Estimates for ideal, clean interfaces

surrogate r2SCAN+rVV10 run on hexagonal WC(10-10) covered by rhombohedral B13C2(0001) finished: work of separation = 4.37 J m⁻²